Learned estimates of DFT results for materials that may not exist (not simulated directly)

Q: What does ML-r²SCAN give for Sr4Ga5B5Br2O18 (space group #146)?
A: The hole mass (along c) is 11.3 m_e.

Q: What does ML-r²SCAN+rVV10 give for Te6P3CS16 (space group #164)?
A: The hole mass (along c) is 3.2 m_e.

Q: What does ML-r²SCAN+rVV10 give for Rb2LiCdCl5 (space group Cmc21)?
A: The hole mass (along c) is 10.5 m_e.

Task: estimate the ML-r²SCAN+rVV10 result for FrRbIrCl6 (space group #163).
Answer: hole mass (along c) 12.2 m_e

Q: What does ML-r²SCAN give for Cs3NiGe4 (space group #59)?
A: The hole mass (along c) is 1.05 m_e.

Task: estimate the ML-r²SCAN+rVV10 result for RbPaBr6 (space group #166).
Answer: hole mass (along c) 1.76 m_e

Task: estimate the ML-r²SCAN+rVV10 result for RbIn2NpCl6 (space group #146).
Answer: hole mass (along c) 24.0 m_e

Task: estimate the ML-r²SCAN+U result for Sr7UO2(BO4)2(BO3)2 (space group Pnnm).
Answer: hole mass (along c) 6.3 m_e

Q: What does ML-r²SCAN+rVV10 give for MgNiSb4O8 (space group #36)?
A: The hole mass (along c) is 7.2 m_e.

Q: What does ML-r²SCAN give for Cs2Ir4S7 (space group #164)?
A: The hole mass (along c) is 3.3 m_e.

Task: estimate the ML-r²SCAN+U result for VSb(SO3)4 (space group #14).
Answer: hole mass (along c) 8.8 m_e

Q: What does ML-r²SCAN+U give for Fe4B6O13 (space group #193)?
A: The hole mass (along c) is 24.2 m_e.

Task: estimate the ML-r²SCAN+rVV10 result for Cs2IrVS4 (space group Fddd).
Answer: hole mass (along c) 7.1 m_e

Task: estimate the ML-r²SCAN+rVV10 result for Rb3(AgF2)F2 (space group #59).
Answer: hole mass (along c) 9.0 m_e

Task: estimate the ML-r²SCAN+rVV10 result for CaAgSCl (space group #166).
Answer: hole mass (along c) 11.2 m_e

Q: What does ML-r²SCAN+rVV10 give for Sr4Se3S (space group #65)?
A: The hole mass (along c) is 0.82 m_e.

Q: What does ML-r²SCAN give for CsSmP4O12 (space group P21/c)?
A: The hole mass (along c) is 11.2 m_e.

Q: What does ML-r²SCAN give for La2TiNbN5 (space group #36)?
A: The hole mass (along c) is 1.16 m_e.

Task: estimate the ML-r²SCAN+rVV10 result for LiRbB2Cl8 (space group P-3).
Answer: hole mass (along c) 7.5 m_e

Q: What does ML-r²SCAN+rVV10 give for CaAl2S3 (space group C2/m)?
A: The hole mass (along c) is 1.01 m_e.

Q: What does ML-r²SCAN+U give for BeV2Zn2O8 (space group C2/c)?
A: The hole mass (along c) is 3.1 m_e.

Q: What does ML-r²SCAN+rVV10 give for Rb2LiAsCl6 (space group #87)?
A: The hole mass (along c) is 1.59 m_e.

Q: What does ML-r²SCAN give for Na2BaCdAs2 (space group Pmc21)?
A: The hole mass (along c) is 0.70 m_e.

Q: What does ML-r²SCAN+U+rVV10 give for CuIr2I6 (space group #12)?
A: The hole mass (along c) is 1.82 m_e.

Task: estimate the ML-r²SCAN result for Ca2KYF8 (space group #47).
Answer: hole mass (along c) 7.1 m_e

Q: What does ML-r²SCAN give for Fr3WCl7 (space group #42)?
A: The hole mass (along c) is 11.4 m_e.

Task: estimate the ML-r²SCAN+rVV10 result for Cs2ZrAs2 (space group #72).
Answer: hole mass (along c) 0.183 m_e

Task: estimate the ML-r²SCAN+rVV10 result for C7H4AgNO2Pd2 (space group P21/c).
Answer: hole mass (along c) 1.21 m_e

Q: What does ML-r²SCAN give for Y9ThW4N18 (space group #1)?
A: The hole mass (along c) is 3.2 m_e.

Task: estimate the ML-r²SCAN+rVV10 result for Rb2PtBr2Cl4 (space group #139).
Answer: hole mass (along c) 1.65 m_e

Task: estimate the ML-r²SCAN+rVV10 result for BaLaAgTeO2 (space group #63).
Answer: hole mass (along c) 1.98 m_e

Task: estimate the ML-r²SCAN result for Li2ZrMn2IO12 (space group #129).
Answer: hole mass (along c) 10.9 m_e